Estimates, from a fitted model

# ML-estimated θ_D [K]; ML-estimated bulk modulus [gigapascals]
Co0.87Pd0.13Se2 = 315 93
CaRu4As12 (Im-3) = 358 129
K2HCd2IO7 = 280 54
Pr26Au8In9 = 164 53
Al0.9232Ti0.778Zr0.28Pt0.0188 = 470 111
Ge0.01Pt0.99 = 232 288
Os0.8Mg0.2 = 321 286
Fe3Cu2As2O2 = 273 97